| Compound | Symmetry | Case | Method | Isotropic part of the surface stress tensor (positive for tension) [N/m] |
|---|---|---|---|---|
| YCaAu$_3$ | Cmcm | (111) surface | ML-r2SCAN | 0.59 |